{"compound": "Y4FC3", "space_group": "P63/mmc", "method": "ML-r2SCAN", "solar absorptance of an opaque sample [%]": 65.1}
{"compound": "CuLa2Pd2", "space_group": "C2/m", "method": "ML-r2SCAN", "solar absorptance of an opaque sample [%]": 44.1}